Estimated by a model fitted to DFT

* 2H-MoS2 [P63/mmc], sulfur at a molybdenum site paired with titanium substituting for molybdenum: ML-estimated HSE06 complex binding energy, S_Mo(0) + Ti_Mo(-1) → S_Mo–Ti_Mo(-1) 0.46 eV
* tetragonal SrTiO3, Hf on Sr's site next to a vacancy of Sr: estimated HSE06 defect-pair binding energy for Hf_Sr(+2) + v_Sr(0) → Hf_Sr–v_Sr(+2) 0.22 eV
* monoclinic ZrO2, F_i interstitial beside Cd at a Zr site: ML-predicted HSE06 binding energy (positive if they attract) (Cd_Zr(0) + F_i(+1) → Cd_Zr–F_i(+1)) 1.06 eV
* wurtzite AlN, first-neighbour pair formed by interstitial Na and the H_i defect: ML-estimated HSE06 equilibrium binding energy at the conduction band's bottom 0.82 eV
* InGaZnO4 [P2/m], nearest-neighbor pair of a missing Ga atom and B substituting for Ga, an ordered alloy: surrogate HSE06 complex binding energy, B_Ga(+1) + v_Ga(0) → B_Ga–v_Ga(+1) 0.94 eV
* zinc-blende GaP, interstitial Cl next to an extra, interstitial Ni atom: ML-estimated HSE06 binding energy (positive if they attract) (between neutral defects) 0.47 eV
* wurtzite GaN, substitutional Hf on the Ga site next to the Cd-on-Ga substitution: ML-estimated HSE06 binding energy of the neutral pair 3.29 eV
* rhombohedral LaAlO3, first-neighbour pair formed by the Be-on-La substitution and a vacancy left by a missing Al atom: surrogate HSE06 energy gain upon Be_La(-1) + v_Al(-3) → Be_La–v_Al(-4) -0.08 eV
* cubic BN, nearest-neighbour configuration of the Ta_B substitutional defect and one Si atom in place of a host N atom: ML-predicted HSE06 binding energy (positive if they attract) (between neutral defects) 3.54 eV
* monoclinic HfO2, In_Hf-Hf_i pair: ML-predicted HSE06 pair binding energy at total charge +1 1.01 eV
* α-Al2O3 [R-3c], one N atom in an interstitial position directly beside Y occupying one Al site: ML-predicted HSE06 pair binding energy for a Fermi level at mid-gap 0.35 eV
* bixbyite In2O3, Be_In substitutional defect and Ga occupying one In site on neighbouring sites: ML-estimated HSE06 binding energy when E_F lies at mid-gap -0.01 eV
* germanium, interstitial Cu next to interstitial K: surrogate HSE06 charge-conserving binding energy for Cu_i(+1) + K_i(+1) + 2 e⁻ → Cu_i–K_i(0) 0.02 eV
* bixbyite Sc2O3, Mg on the Sc site beside Ag on the Sc site: estimated HSE06 neutral complex dissociation energy 0.76 eV
* HfZrO4 [Pc], nearest-neighbour configuration of interstitial N and interstitial Mn, an ordered alloy: ML-predicted HSE06 binding energy (positive if they attract) (Mn_i(+4) + N_i(+2) → Mn_i–N_i(+6)) -0.94 eV
* hexagonal La2O3, substitutional Re on the La sublattice next to Ti replacing a La atom: surrogate HSE06 charge-conserving binding energy for Re_La(+4) + Ti_La(+1) → Re_La–Ti_La(+5) 0.18 eV